Estimates, from a fitted model

For each compound: ML-estimated band gap [eV]; ML-estimated Debye temperature [K]; ML-estimated Young's modulus [GPa]; ML-estimated shear modulus G [GPa]; ML-estimated bulk modulus [GPa]
CsTi2F7 (P2/m), 5.48, 330, 69, 27.2, 45.4
Ti0.6Mo1.4SBr2, 0.96, 190, 45.2, 17.3, 32.3
N₂WO₁.₆Cl₄.₄, 2.69, 150, 16.0, 6.2, 11.1
zinc monoiodide, 3.38, 140, 24.1, 9.2, 19.5
Mn₄Cu₃EuO₁₂, 0.58, 550, 236, 97, 212
Ba₁.₉Pb₀.₁V₂Te₂O₁₁, 3.08, 280, 58, 22.3, 46.8
Mg0.975Al0.102Si0.922O2.924S0.05 (Pnma), 7.86, 810, 220, 88, 164
AgGaCa₂O₆, 2.03, 440, 133, 51, 132
Sr₀.₇₅Mg₀.₂₅Pd₃O₄, 0.21, 400, 157, 62, 189
AlInP₁.₈Pt₀.₂, 1.49, 340, 102, 39.7, 78
CsSn₀.₉₅Ge₀.₀₅Cl₃, 2.61, 170, 26.0, 9.8, 20.7
Pr6Se4N3Cl, 1.87, 250, 86, 33.4, 69
Al₄BaCaO₈, 6.64, 510, 132, 53, 96
Zn₀.₇₈Be₀.₂₂Se, 3.14, 300, 85, 33.0, 71
BiKCs₂Br₆, 2.68, 130, 18.4, 7.2, 14.1
B₈H₇S, 5.11, 350, 19.3, 7.9, 13.1